Learned estimates of DFT results for materials that may not exist (not first-principles results):

When the 4H-SiC/a-Nd$_{0.7}$Tb$_{0.3}$O$_{1.5}$ interface is calculated with ML-r²SCAN with hybrid band edges (remark: a learned potential made the glass; this method failed a lab check; 4f levels left out), the conduction band step from 4H-SiC to Nd$_{0.7}$Tb$_{0.3}$O$_{1.5}$ is -0.26 eV.

When amorphous Al2Hf2S7 on monolayer WSe2 is calculated with ML-r²SCAN with hybrid band edges (remark: a learned potential made the glass; this method failed a lab check), the conduction band step from WSe$_{2}$ to Al$_{2}$Hf$_{2}$S$_{7}$ is 0.60 eV.

We ran ML-r²SCAN with hybrid band edges, after melting in r²SCAN on the Si/a-Ga$_{0.9}$Ta$_{0.1}$O$_{1.6}$ interface (remark: this method failed a lab check) and found that its conduction band step from Si to Ga$_{0.9}$Ta$_{0.1}$O$_{1.6}$ is -0.25 eV.

When the Si/a-Ta$_{0.6}$Al$_{0.4}$O$_{1.8}$N$_{0.2}$ interface is calculated with ML-r²SCAN with hybrid band edges (remark: a learned potential made the glass; this method failed a lab check), the conduction band step from Si to Ta$_{0.6}$Al$_{0.4}$O$_{1.8}$N$_{0.2}$ is 0.66 eV.

When the SiGe/a-Nb$_{0.6}$Si$_{0.4}$O$_{2.3}$ interface is calculated with ML-r²SCAN with hybrid band edges (remark: a learned potential made the glass; this method failed a lab check), the conduction band step from SiGe to Nb$_{0.6}$Si$_{0.4}$O$_{2.3}$ is 0.77 eV.

When the 4H-SiC/a-Sc$_{0.5}$Nd$_{0.5}$O$_{1.09}$N$_{0.27}$ interface is calculated with ML-r²SCAN with hybrid band edges (remark: a learned potential made the glass; this method failed a lab check; 4f levels left out), the conduction band step from 4H-SiC to Sc$_{0.5}$Nd$_{0.5}$O$_{1.09}$N$_{0.27}$ is 0.05 eV.

When the Ge/a-Zr$_{0.9}$Nb$_{0.1}$O$_{2.05}$ interface is calculated with ML-r²SCAN with hybrid band edges (remark: a learned potential made the glass; this method failed a lab check), the conduction band step from Ge to Zr$_{0.9}$Nb$_{0.1}$O$_{2.05}$ is 1.86 eV.

We ran ML-r²SCAN with hybrid band edges on the Ge/a-Ti$_{0.8}$La$_{0.2}$O$_{2}$ interface (remark: a learned potential made the glass; this method failed a lab check) and found that its conduction band step from Ge to Ti$_{0.8}$La$_{0.2}$O$_{2}$ is 1.43 eV.